| Compound | Space group | System | Functional | ΔE for site exchange of a nearby atom pair [eV] |
|---|---|---|---|---|
| U2Co3P | P63/mmc | Co and P on each other's sites, charge: 0 | ML-DFT (r2SCAN) | 2.32 |
| MgSiN2 | Pna21 | Mg and Si on each other's sites, charge: 0 | ML-DFT (r2SCAN) | 3.14 |
| monoclinic zinc molybdate | - | Zn and Mo on each other's sites, charge: 0 | ML-DFT (r2SCAN) | 3.71 |
| Sr5Lu2O2 | P4/mmm | Lu and Sr on each other's sites, charge: 0 | ML-r2SCAN+rVV10 | 0.92 |
| Sr4ZrTi3O12 | I4mm | Ti and Zr on each other's sites, charge: 0 | ML-DFT (r2SCAN) | -0.17 |
| PbGa3Zn4 | Pm-3m | Pb and Ga on each other's sites, charge: 0 | ML-r2SCAN+rVV10 | 0.03 |
| Sc2CuAl2 | C2/m | Cu and Sc on each other's sites, charge: 0 | ML-DFT (r2SCAN) | 1.88 |
| Au2Rh3Si | Fd-3m | Si and Rh on each other's sites, charge: 0 | ML-DFT (r2SCAN) | 2.18 |
| CaAgP3O9 | P212121 | Ag and Ca on each other's sites, charge: 0 | ML-DFT (r2SCAN) | 0.54 |
| CaGa2 | Imma | Ca and Ga on each other's sites, charge: 0 | ML-DFT (r2SCAN) | 2.95 |
| bismuth germanate | I41/a | Bi and Ge on each other's sites, charge: 0 | ML-DFT (r2SCAN) | 2.14 |
| magnesium metasilicate | P-1 | Mg and Si on each other's sites, charge: 0 | ML-DFT (r2SCAN) | 3.14 |
| MgVO2 | Fd-3m | Mg and V on each other's sites, charge: 0 | ML-r2SCAN+U | 0.40 |
| Al5Sb3Se | P63/mcm | Sb and Al on each other's sites, charge: 0 | ML-DFT (r2SCAN) | 1.76 |
| ThOs2 | P63/mmc | Os and Th on each other's sites, charge: 0 | ML-DFT (r2SCAN) | 4.32 |
| Ba3Si2Ge4 | C2/m | Ge and Si on each other's sites, charge: 0 | ML-r2SCAN+rVV10 | 0.03 |